Estimates, from a fitted model

# ML-estimated total thermal conductivity [W/(m K)]; ML-estimated melting point [kelvins]; ML-estimated volume per atom [Å³]
Nb₀.₆V₀.₄Te₂ | 3.1 1400 25.6
tetragonal GdSbSe₂O (P4/nmm) | 1.5 1300 22.4
W₄O | 18 2600 13.92
SrSiHgSe₄ | 0.56 1200 27.1
Gd0.92Nd0.08Fe4P12 | 8.0 1600 13.97
ZrZnAs | 9 1700 17.98
AsBa₃Sb | 0.79 1500 39.4
GePtS | 10 1500 16.77
Li₂₃B₆ | 24 740 16.16
CrAgAs | 1.5 1200 17.12
Zr₅Ti₀.₁₅Nb₀.₈₅C₆ | 25 3400 12.74
Cu₈GeTe₆ | 1.1 1100 21.8
Al₂In₄SbAs₅ | 4.0 1200 26.9
NdTe2SbO | 1.1 1300 26.2
Hf₂Si₃Hg₆S₁₆ | 0.53 1100 22.8
orthorhombic BaSnTe₂ (Pnma) | 0.70 1300 36.7
Sr₂P₃N₈ | 6.0 1500 12.85
Sr₀.₇₅Ba₀.₂₅HfO₃ | 3.5 2900 13.92
NaNiHSO₅ | 2.9 1100 10.44
Ta4PTe4 | 1.7 1700 24.5
Na(CuP)₂ | 43 1100 15.68
Te6Hg3Ge2 | 0.54 720 30.4
Y₂Mo | 9 1500 25.5
AlTlTe₂ | 0.61 1100 30.8
MgGd2Se4 | 2.0 1700 27.6
monoclinic Fe₄EuB₃O₁₀ (Cm) | 3.7 1500 10.47
Zn₃As₁.₃P₀.₇ | 2.5 1300 19.68
CeOSbS2 | 0.9 1400 21.3
EuHoTe₃ | 1.1 1600 32.7
Hf₃Se₄Cl | 2.4 1700 22.4
BeAsOs | 18 1800 12.57
FH₄H₂AsS₄ | 1.1 400 14.89